Estimates for ideal, clean interfaces

We ran estimated r2SCAN+rVV10 on Cmcm ZrSi(001) on I4/mmm In(101) and found that its work of separation is 1.66 J/m². We ran estimated r2SCAN+rVV10 on fcc rhodium(111) on top of tetragonal barium tritelluride (100) (remark: this method failed a lab check: work of separation) and found that its work of separation is 2.12 J/m².